Neural-network predictions (not simulated directly):

Crystal & Symmetry & System & Method & Remark & Result \\
\hline
Ta2RhAl3 & P63/mmc & - & ML-r2SCAN & - & plasma frequency 3.3 eV \\
ThLi4Se4 & C2/m, No. 12 & temp. 300 K & ML-r2SCAN & - & isotopically pure lattice thermal conductivity 2.7 W/(m K) \\
C14H21NO2S & P1, No. 1 & - & ML-r2SCAN+rVV10 & - & estimated band gap 4.2 eV \\
SnV8Nb3(10-12) surface & P3m1, No. 156 & - & ML-RPBE & - & adsorption energy of N by RPBE -2.7 eV \\
Ir4CaLiGe4(101) surface & P4/mmm, No. 123 & - & ML-r2SCAN & - & adsorption energy of H by r2SCAN -0.8 eV \\
interface of LaY0.5Sc0.5O3 with SrSn0.5Zr0.5O3 on SrTiO3(001) & - & - & an ML model of a dielectric-dependent hybrid + spin-orbit coupling & this method failed a lab check & electron barrier from the first layer into the second -0.4 eV \\
KH(100) on a Lu2O3(110) substrate & - & - & ML-r2SCAN+rVV10 with HSE06 band edges & - & valence offset (film less substrate) 0.6 eV \\
AuHgRbS2(110) surface & P2/c, No. 13 & - & ML-r2SCAN & - & ionization energy 4.7 eV \\
a-Ge24Ag32S44 & - & - & ML-r2SCAN+rVV10 & a learned potential made the glass & formation energy -0.1 eV/atom \\
film of Pd(100) on LaSb5O12(10-14) & - & - & ML-r2SCAN+rVV10 with HSE06 band edges & this method failed a lab check & electron barrier 2.1 eV \\
AlZnBr4 & P-1, No. 2 & - & ML-r2SCAN+rVV10 & - & mean electron effective mass 0.8 m_e \\
ScSb3Te6 & P-1 & - & ML-r2SCAN+rVV10 & - & hole mass 0.6 m_e \\